crystal, functional, interface dipole (ID) [eV]
"ZrPtGe(001) [Pnma] grown on AlSb(111)A [F-43m], fit 2", ML-r2SCAN+rVV10, 0.2
Fm-3m Mg2Si(110) on P-3m1 HfS2(0001), ML-r2SCAN+rVV10, -1.3
I-42m Cu2HgSiTe4(001) on I41/a BaMoO4(001), ML-r2SCAN+rVV10, 0.6
MgF2(110) [P42/mnm] grown on LiB3O5(100) [Pna21], ML-r2SCAN+rVV10, 0.5